Surrogate-model predictions

{"compound": "4H-SiC", "system": "Mg-In pair (Mg(Si)–In(C))", "method": "ML-predicted HSE06", "remark": "shallow levels aren't counted", "(+1/+2) defect level above the top of the valence band [eV]": 0.28}